This document contains no calculations or measurements, only machine-learned estimates of what each named method would give. Some random noise has been added.

Using ML-hybrid DFT (HSE06), we find that the E_bind (energy cost of separating the pair) for neutral defects for a selenium dopant on a silicon site adjacent to a boron dopant on a silicon site in zinc-blende SiGe (ordered alloy) is 1.2 eV.
Here the association energy (neutral defects, positive = bound) for tantalum on a lattice site adjacent to lithium on a lattice site in Ge is given by ML-hybrid DFT (HSE06) as about 2.6 eV.
If you need the neutral-interstitial binding energy for an interstitial H atom bound to a complex of one vacancy and four Al on adjoining lattice sites in diamond-cubic Ge (Fd-3m), ML-hybrid DFT (HSE06) gives about 2.10 eV.
Entry for an extra Nb atom between lattice sites attached to the vacancy-dopant cluster Be2V in silicon: ML-hybrid DFT (HSE06) interstitial detachment energy (cost of moving the added interstitial far from the cluster, all species neutral) = 2.4 eV.
When interstitial C added to a complex of one vacancy and three N on adjoining lattice sites in diamond cubic Si (No. 227) (remark: all defects neutral) is treated with ML-hybrid DFT (HSE06), the incremental interstitial binding energy is 1.4 eV.
For a single Hf interstitial held at the vacancy-dopant cluster NV in Si, the interstitial trapping energy (energy before capture minus energy after, neutral charge states throughout) at the ML-hybrid DFT (HSE06) level of theory is 4.5 eV.
The ML-hybrid DFT (HSE06) value of the binding energy Eb (neutral pair from neutral constituents, energy released on pairing) for a pair made of an interstitial copper atom and substitutional chlorine (Cu_i–Cl_Si) in diamond cubic Si (Fd-3m, no. 227) is 1.62 eV.
Based on ML-hybrid DFT (HSE06), the binding energy (positive if they attract) (between neutral defects) for gold at the silicon position next to interstitial sulfur in zincblende SiGe (an ordered alloy) is estimated at 1.2 eV.
